Q: What does ML-r²SCAN+rVV10 with HSE06 band edges give for a film of orthorhombic Ni2Ge (001) on cubic SrO (100), fit 2 (remark: this method failed a lab check)?
A: The n-type Schottky barrier height is 1.82 eV.

Q: What does ML-HSE06+SOC give for the GaAs/CdMgS (81.25% Cd) interface, pseudomorphic on InP(001) (remark: this method failed a lab check)?
A: The valence-band offset (GaAs minus Cd0.8125Mg0.1875S) is 1.65 eV.